The numbers that follow are not calculations or measurements: all are machine-learned estimates of what the specified method would give. Some random noise has been added.

If you need the interfacial dopant segregation energy for Er5Si3 (Mn5Si3 type) on Si(111) with a single Ge atom replacing Si at the interface (remark: an idealized interface), ML-r2SCAN gives about -0.3 eV.
ML-r2SCAN | the Nb interstitial at the interface between Cu and Si(001) (remark: an idealized interface) | segregation energy (final minus initial energy as the dopant leaves the semiconductor interior for the best interface site) | -1.0 eV
Result for Bi substituting for Si in the interfacial region of Yb/SiGe(110) (remark: an idealized interface), ML-r2SCAN level, dopant segregation energy: -1.5 eV.
Q: What is the ML-r2SCAN segregation energy for the CaGe/Si(001) interface with interstitial Zr (remark: an idealized interface)? A: -1.3 eV.
System: the Li_i defect at the junction of LaPt2 (relaxed from COD 1523578) and Ge(111) (remark: an idealized interface); functional: ML-r2SCAN; dopant segregation energy: about -0.5 eV.
When a single Ti interstitial at the interface of SiGe(001) with an overlayer of Pd3P (relaxed from COD 1539070) (remark: an idealized interface) is treated with ML-r2SCAN, the segregation energy (minimum dopant energy over interface sites minus its energy within the semiconductor) is -2.48 eV.
Checked the ML-r2SCAN segregation energy per dopant atom for an interface between CaPb3 and Si(001) containing one Au atom in an interstitial position (remark: an idealized interface) and got -3.9 eV.
Question: For the Ga-on-Si substitution at the Mo3Ge/Si(111) interface (remark: an idealized interface), what is the energy of segregation (dopant at the optimal interface site minus dopant in the semiconductor) in ML-r2SCAN? Answer: about -0.8 eV.
Modelling the P-on-Ge substitution where Sc3Si5 meets Ge(001) (remark: an idealized interface) with ML-r2SCAN, one finds that the segregation energy is about -1.60 eV.
System: an interface between Nb3Sn and Si(001) containing Mo at an interstitial site (remark: an idealized interface); functional: ML-r2SCAN; interfacial segregation energy (energy at the preferred interface site, taking the semiconductor interior as zero): -3.34 eV.
The short answer is that the ML-r2SCAN interfacial dopant segregation energy for the H interstitial in the interfacial region of YGe/Si(110) (remark: an idealized interface) is -1.96 eV.
System: substitutional C on the Si site at the interface of Si(110) with an overlayer of Rh2Si (remark: an idealized interface); functional: ML-r2SCAN; interface segregation energy (lowest-energy interface site minus semiconductor bulk site): about -0.41 eV.
The interfacial segregation energy that ML-r2SCAN assigns to an interface between Ti5Si3 and Ge(001) containing the B_Ge substitutional defect (remark: an idealized interface) is -0.57 eV.
Our ML-r2SCAN estimate of the best-site segregation energy for a substitutional Te atom placed at the Zr-on-Ge(111) interface (remark: an idealized interface) is about -2.9 eV.
For the Nb interstitial at the plane of contact between VSi2 (CrSi2 type) and Ge(110) (remark: an idealized interface), the dopant segregation energy (best interface site relative to the semiconductor interior, negative if the interface is preferred) expected from ML-r2SCAN is about -2.96 eV.
For a single C atom replacing Si at the buried interface of Cd (hcp)-covered Si(001) (remark: an idealized interface), we find the ML-r2SCAN segregation energy per atom (most stable interface position minus a position inside the semiconductor) to be about -0.3 eV.
